Machine-learning estimates, not calculations

* α-MoB-structured WB(112)–Bi(0001) interface: ML-predicted r2SCAN+rVV10 (remark: this method has passed no lab check, and failed one on pairs that react) work of separation 1.02 J/m²
* rutile-structured RuO₂(101)–CuPd(110) interface: ML-predicted r2SCAN+rVV10 (remark: this method has passed no lab check, and failed one on pairs that react) work of separation 1.9 J/m²
* Pr₂O₂S(0001) on monoclinic Ga₂O₃(100): ML-predicted r2SCAN+rVV10 work of separation 0.87 J/m²
* Ir(110) on LiO(112̄0): ML-predicted r2SCAN+rVV10 (remark: this method failed a lab check: work of separation) work of separation 3.77 J/m²
* AlSb(100) on MgF₂(100): ML-predicted r2SCAN+rVV10 work of separation 0.38 J/m²
* Fe2P-structured Pd₂Si(0001)–Pb(111) interface: ML-predicted r2SCAN+rVV10 (remark: this method has passed no lab check, and failed one on pairs that react) work of separation 1.75 J/m²
* YSe(100) on AlInP₂(001) [zincblende (100)]: ML-predicted r2SCAN+rVV10 (remark: this method failed a lab check: work of separation) work of separation 1.12 J/m²
* P-6m2 WC(11-20) on R-3m RbTmS2(10-14): ML-predicted r2SCAN+rVV10 (remark: this method failed a lab check: work of separation) work of separation 1.56 J/m²
* Os(0001) on MoSe₂(0001): ML-predicted r2SCAN+rVV10 (remark: this method failed a lab check: work of separation) work of separation 1.22 J/m²
* B-terminated aluminium diboride-structured ScB₂(112̄1)–Ir(111) interface: ML-predicted r2SCAN+rVV10 (remark: this method has passed no lab check, and failed one on pairs that react) work of separation 5.27 J/m²
* ilmenite-type CaSnO₃(101̄4) on AgBr(110): ML-predicted r2SCAN+rVV10 work of separation 0.97 J/m²
* Fm-3m Th(111) on Pbcm PbO(100): ML-predicted r2SCAN+rVV10 (remark: this method failed a lab check: work of separation) work of separation 0.76 J/m²
* anti-anatase-structured Mo₂N(001)–Sc(0001) interface: ML-predicted r2SCAN+rVV10 (remark: this method has passed no lab check, and failed one on pairs that react) work of separation 3.82 J/m²
* Rb₂PtCl₆(111) on Sr₂NI(0001): ML-predicted r2SCAN+rVV10 work of separation 0.15 J/m²
* Pm-3m ZrRh3(100) on P4/mmm NbRu(111): ML-predicted r2SCAN+rVV10 work of separation 4.98 J/m²
* CoSi₂(110) on DyNiSb(100): ML-predicted r2SCAN+rVV10 (remark: this method failed a lab check: work of separation) work of separation 2.53 J/m²
* R-3c IrF3(0001) on I41/a SrAu2O4(110): ML-predicted r2SCAN+rVV10 work of separation 2.16 J/m²
* LaPb₃(110) on YZn(110): ML-predicted r2SCAN+rVV10 work of separation 2.06 J/m²
* Fm-3m Cu(100) on F-43m CuCl(100): ML-predicted r2SCAN+rVV10 (remark: this method failed a lab check: work of separation) work of separation 1.28 J/m²
* Im-3m Ta(100) on P4/mbm YB4(001): ML-predicted r2SCAN+rVV10 work of separation 6.33 J/m²
* CuAl(001) on MgSiAs₂(100): ML-predicted r2SCAN+rVV10 (remark: this method failed a lab check: work of separation) work of separation 1.58 J/m²
* Nb₃Si₂(110) on PrHg(111): ML-predicted r2SCAN+rVV10 work of separation 2.76 J/m²
* rock-salt NbN(100) on NbAs(101): ML-predicted r2SCAN+rVV10 work of separation 1.94 J/m²
* R3m NiS(02-21) on Pm-3m YB6(110): ML-predicted r2SCAN+rVV10 work of separation 1.92 J/m²
* WC(112̄0) on Cu₂CdSnS₄(103): ML-predicted r2SCAN+rVV10 (remark: this method failed a lab check: work of separation) work of separation 2.54 J/m²
* In(101) on Sr2TiO4(001) (K2NiF4 structure): ML-predicted r2SCAN+rVV10 (remark: this method failed a lab check: a work of adhesion's change between two substrates) work of separation 0.72 J/m²
* Ti(101̄1) on 6H SiC(0001)B: ML-predicted r2SCAN+rVV10 (remark: this method failed a lab check: work of separation) work of separation 6.01 J/m²
* AuSn(101̄1) on TiRu(100): ML-predicted r2SCAN+rVV10 work of separation 3.7 J/m²
* Al-terminated 211 MAX-structured Nb₂AlC(0001)–Zr(0001) interface: ML-predicted r2SCAN+rVV10 (remark: this method has passed no lab check, and failed one on pairs that react) work of separation 3.67 J/m²
* PdAs₂(110) on InAs(110): ML-predicted r2SCAN+rVV10 (remark: this method failed a lab check: work of separation) work of separation 1.19 J/m²
* TiB(101) on Os(101̄1): ML-predicted r2SCAN+rVV10 work of separation 5.57 J/m²
* Pnma Nb2C(100) on P212121 BaGeO3(001): ML-predicted r2SCAN+rVV10 (remark: this method failed a lab check: work of separation) work of separation 1.41 J/m²